Estimates for ideal, clean interfaces

[ML-predicted r2SCAN+rVV10] P63/mmc Ru2B3(10-10) on P63/mmc Co(0001): interface separation energy = 4.5 J m⁻²
[ML-predicted r2SCAN+rVV10] CoB(110) covered by Os(0001): interface separation energy = 4.8 J m⁻²
[ML-predicted r2SCAN+rVV10] Co2MnSi(110) covered by RhTe(10-10): interface separation energy = 2.4 J m⁻²
[ML-predicted r2SCAN+rVV10] MgAl2C2(0001) covered by LaB6(111) (remark: this method failed a lab check: work of separation): interface separation energy = 1.1 J m⁻²